Surrogate-model predictions

| crystal | symmetry | system | theory | remark | result |
|---|---|---|---|---|---|
| 4H-SiC | - | Mg on Si's site next to interstitial Cl | ML-estimated HSE06 | shallow levels aren't counted | transition level above valence band (0/-1) 0.88 eV |
| germanium | - | one Mg atom in place of a host Ge atom adjacent to substitutional In on the Ge site | surrogate HSE06 | shallow levels aren't counted | transition level above valence band (0/-1) 0.02 eV |
| HfO2 | Pca21 | vacant hafnium site beside lutetium substituting for hafnium | ML-estimated HSE06 | shallow levels aren't counted | 0/-1 level relative to the VBM 1.08 eV |
| monoclinic ZrO2 | - | Fe_Zr-Li_i pair | surrogate HSE06 | shallow levels aren't counted | 0/-1 thermodynamic level (from VBM) 2.98 eV |
| ZB GaAs | - | W_Ga substitution paired with a C atom at an interstitial site | ML-predicted HSE06 | shallow levels aren't counted | transition level above valence band (+1/0) 0.77 eV |
| sphalerite ZnSe | - | substitutional Mo on the Zn site and an extra Li atom between lattice sites side by side | ML-estimated HSE06 | shallow levels aren't counted | ε(+3/+2) referenced to the valence band edge 0.19 eV |
| wurtzite AlN | P63mc | N atom at an interstitial site beside Ta in place of one Al atom | ML-HSE06 | shallow levels aren't counted | transition level above valence band (+1/-1) 3.88 eV |
| α-Al2O3 | R-3c | In_Al substitution next to a Cu_i interstitial | ML-predicted HSE06 | shallow levels aren't counted | ε(+1/-1) − E_V 6.68 eV |
| hafnon (HfSiO4) | - | nearest-neighbor pair of tungsten on the hafnium site and chlorine at an oxygen site | estimated HSE06 | shallow levels aren't counted | position of the +1/0 level above the VBM 4.93 eV |
| diamond | - | Ni atom at an interstitial site beside an extra, interstitial Na atom | estimated HSE06 | shallow levels aren't counted | transition level above valence band (+1/0) 3.15 eV |
| wurtzite ZnO | P63mc | substitutional Ta on the Zn site and a single La atom replacing Zn side by side | estimated HSE06 | shallow levels aren't counted | ε(+4/+3) above the valence band maximum 1.37 eV |
| hexagonal La2O3 | - | Hf on La's site next to interstitial Co | surrogate HSE06 | shallow levels aren't counted | (+4/+3) level measured from the valence band maximum 1.44 eV |
| bulk hexagonal BN | - | Hf on B's site next to O on N's site | ML-HSE06 | shallow levels aren't counted | transition level above valence band (+2/+1) 2.23 eV |
| silicon | - | S on the Si sublattice in the first coordination shell of a single Cu interstitial | ML-predicted HSE06 | shallow levels aren't counted | transition level for +1/0 relative to the VBM 0.83 eV |
| romarchite (SnO) | - | substitutional F on the O sublattice paired with Zn replacing a Sn atom | ML-estimated HSE06 | shallow levels aren't counted | energy of the +1/0 transition above the valence band top 0.12 eV |
| Hf0.5Zr0.5O2 in hafnia's polar orthorhombic form, with Hf and Zr in alternate (001) planes | - | Al_Zr-Si_Zr complex | estimated HSE06 | shallow levels aren't counted | location of ε(-1/-3) above the valence band edge 5.23 eV |
| fluorite CaF2 | - | first-neighbour pair formed by Ti at a site normally held by Ca and the Mg-on-Ca substitution | ML-HSE06 | shallow levels aren't counted | ε(0/-1) referenced to the valence band edge 8.93 eV |
| β-Si3N4 | - | Ge occupying one Si site adjacent to a single Sc atom replacing Si | surrogate HSE06 | shallow levels aren't counted | transition level above valence band (+1/0) 0.05 eV |
| MgO | Fm-3m | Fe_i interstitial beside Zn substituting for Mg | surrogate HSE06 | shallow levels aren't counted | 0/-1 ionization level above the VBM 6.14 eV |
| crystalline InGaZnO4, with Ga and Zn ordered in rows | - | Mg_In substitutional defect adjacent to a single Al atom replacing Ga | estimated HSE06 | shallow levels aren't counted | ε(+1/0) above the valence band maximum 0.12 eV |
| cubic Sc2O3 | Ia-3 | nearest-neighbor pair of a Cl atom at an interstitial site and Al in place of one Sc atom | ML-predicted HSE06 | shallow levels aren't counted | ε(+2/+1) above the valence band maximum 0.51 eV |
| β-Ga2O3 | - | substitutional Al on the Ga sublattice paired with As in place of one Ga atom | ML-estimated HSE06 | shallow levels aren't counted | E(+2/0) − E_VBM 2.9 eV |
| 2H-MoS2 | - | single Lu atom replacing Mo immediately neighbouring one Ti atom in place of a host Mo atom | ML-predicted HSE06 | shallow levels aren't counted | -2/-3 ionization level above the VBM 1.19 eV |
| zircon, ZrSiO4 | - | complex of substitutional Cd on the Si sublattice and I in place of one O atom | estimated HSE06 | shallow levels aren't counted | transition level above valence band (-1/-2) 6.26 eV |
| α-quartz SiO2 | P3221 | silicon atom occupying an oxygen site next to an extra, interstitial sodium atom | surrogate HSE06 | shallow levels aren't counted | +4/+3 charge-state transition energy above the VBM 0.15 eV |
| rhombohedral LaAlO3 | - | Fe_La substitutional defect immediately neighbouring a single Be interstitial | ML-estimated HSE06 | shallow levels aren't counted | ε(+2/+1) referenced to the valence band edge 1.99 eV |
| 2H-WSe2 | P63/mmc | nearest-neighbour pair of an extra Cr atom between lattice sites and the As_Se substitutional defect | ML-predicted HSE06 | shallow levels aren't counted | transition level above valence band (+1/0) 1.23 eV |
| rutile SnO2 | - | substitutional Ni on the Sn sublattice paired with a H atom at an interstitial site | surrogate HSE06 | shallow levels aren't counted | transition level above valence band (0/-1) 1.24 eV |